{"compound": "hexagonal TiNi₆Sn₄", "space_group": "P6̄m2", "method": "ML-r2SCAN meta-GGA", "shear-wave speed c_s [km s⁻¹]": 1.9}
{"compound": "orthorhombic Lu₂Ni₃Sb₆", "space_group": "Cmmm", "method": "ML-r2SCAN meta-GGA", "shear-wave speed c_s [km s⁻¹]": 2.0}
{"compound": "cubic FeIr₇", "space_group": "Fm3̄m", "method": "ML-r2SCAN meta-GGA", "shear-wave speed c_s [km s⁻¹]": 3.2}
{"compound": "trigonal TiMo₃Te₂Se₄S₂", "space_group": "P3m1", "method": "ML-r2SCAN+rVV10", "shear-wave speed c_s [km s⁻¹]": 2.2}
{"compound": "tetragonal Y₂O₄ZnGe₃", "space_group": "P4̄m2", "method": "ML-r2SCAN meta-GGA", "shear-wave speed c_s [km s⁻¹]": 2.7}
{"compound": "orthorhombic MgZn₂In", "space_group": "Amm2", "method": "ML-r2SCAN meta-GGA", "shear-wave speed c_s [km s⁻¹]": 1.9}
{"compound": "orthorhombic ScNiP", "space_group": "Pbcn", "method": "ML-r2SCAN meta-GGA", "shear-wave speed c_s [km s⁻¹]": 4.3}
{"compound": "hexagonal SrMg₂Pt₃", "space_group": "P6/mmm", "method": "ML-r2SCAN meta-GGA", "shear-wave speed c_s [km s⁻¹]": 2.3}
{"compound": "orthorhombic AuPd₇Te₂", "space_group": "C222₁", "method": "ML-r2SCAN meta-GGA", "shear-wave speed c_s [km s⁻¹]": 1.5}
{"compound": "Ho2GaSb", "space_group": "R-3m", "method": "ML-r2SCAN+rVV10", "shear-wave speed c_s [km s⁻¹]": 2.1}
{"compound": "orthorhombic Nb₁₅Sn₂SbS₁₂", "space_group": "Immm", "method": "ML-r2SCAN meta-GGA", "shear-wave speed c_s [km s⁻¹]": 2.9}
{"compound": "monoclinic Fe₂Co₂Sn₅Ir₂Pd", "space_group": "P2/m", "method": "ML-r2SCAN meta-GGA", "shear-wave speed c_s [km s⁻¹]": 2.2}
{"compound": "tetragonal La₂NiIn", "space_group": "P4/mmm", "method": "ML-r2SCAN meta-GGA", "shear-wave speed c_s [km s⁻¹]": 1.5}
{"compound": "hexagonal Ba₂CuAuTe₂", "space_group": "P6̄m2", "method": "ML-r2SCAN+rVV10", "shear-wave speed c_s [km s⁻¹]": 1.9}
{"compound": "TaRh2Pt", "space_group": "I4/mmm", "method": "ML-r2SCAN meta-GGA", "shear-wave speed c_s [km s⁻¹]": 2.9}
{"compound": "cubic Sr₉CaZn₁₃Ag₆", "space_group": "Pm3̄m", "method": "ML-r2SCAN meta-GGA", "shear-wave speed c_s [km s⁻¹]": 1.9}
{"compound": "monoclinic Zr₁₁Ti₂B₂Ru₃Au₆", "space_group": "Pm", "method": "ML-r2SCAN meta-GGA", "shear-wave speed c_s [km s⁻¹]": 2.3}
{"compound": "tetragonal YMg₂Ga₂", "space_group": "I4/mmm", "method": "ML-r2SCAN meta-GGA", "shear-wave speed c_s [km s⁻¹]": 3.2}
{"compound": "tetragonal ordered DyNi₂Ge₁.₅Si₀.₅", "space_group": "P4̄m2", "method": "ML-r2SCAN meta-GGA", "shear-wave speed c_s [km s⁻¹]": 2.6}
{"compound": "orthorhombic Gd₃InO₆", "space_group": "Cmc2₁", "method": "ML-r2SCAN+U", "shear-wave speed c_s [km s⁻¹]": 2.7}
{"compound": "TiVAu", "space_group": "P4/nmm", "method": "ML-r2SCAN meta-GGA", "shear-wave speed c_s [km s⁻¹]": 2.3}
{"compound": "tetragonal NdScGe", "space_group": "I4/mmm", "method": "ML-r2SCAN meta-GGA", "shear-wave speed c_s [km s⁻¹]": 2.9}
{"compound": "rhombohedral Mg₅Sn₂P₆", "space_group": "R3c", "method": "ML-r2SCAN+rVV10", "shear-wave speed c_s [km s⁻¹]": 2.9}
{"compound": "PrLuSc6Ti6O24", "space_group": "Fd-3m", "method": "ML-r2SCAN meta-GGA", "shear-wave speed c_s [km s⁻¹]": 4.5}
{"compound": "monoclinic C₆H₄BaSe₂O₅", "space_group": "P2₁/c", "method": "ML-r2SCAN+rVV10", "shear-wave speed c_s [km s⁻¹]": 1.9}
{"compound": "tetragonal Ca₂Au₄Al₃Sn", "space_group": "P4̄m2", "method": "ML-r2SCAN meta-GGA", "shear-wave speed c_s [km s⁻¹]": 1.7}
{"compound": "tetragonal Y₂S₃ZnSn₄", "space_group": "P4̄m2", "method": "ML-r2SCAN meta-GGA", "shear-wave speed c_s [km s⁻¹]": 1.9}
{"compound": "SrMg2Mn2Ge", "space_group": "Cmcm", "method": "ML-r2SCAN meta-GGA", "shear-wave speed c_s [km s⁻¹]": 2.9}
{"compound": "cubic Ta₃Nb₄Be", "space_group": "Fd3̄m", "method": "ML-r2SCAN meta-GGA", "shear-wave speed c_s [km s⁻¹]": 1.9}
{"compound": "orthorhombic La₃IrO₇", "space_group": "Cmcm", "method": "ML-r2SCAN meta-GGA", "shear-wave speed c_s [km s⁻¹]": 2.8}
{"compound": "tetragonal Ta₃W₂Ge", "space_group": "P4/mmm", "method": "ML-r2SCAN meta-GGA", "shear-wave speed c_s [km s⁻¹]": 2.3}
{"compound": "monoclinic SrRhAsO₆", "space_group": "P2₁", "method": "ML-r2SCAN meta-GGA", "shear-wave speed c_s [km s⁻¹]": 3.0}